A fitted model's guesses for real and hypothetical materials (not simulated directly).

According to ML-r2SCAN+rVV10, the titanium nitride (100)/1L molybdenum diselenide contact has an unrelaxed interfacial cleavage energy of 0.73 J m⁻².